Machine-learning estimates, not calculations

{"formula": "P63/mmc Ta2AlC(0001) on Pm-3m BaNbO3(100)", "xc": "estimated r²SCAN+rVV10", "work of separation [J/m²]": 2.71}
{"formula": "V3Ge (100) [Pm-3n] grown on NbO (100) [Pm-3m]", "xc": "estimated r²SCAN+rVV10", "work of separation [J/m²]": 3.79}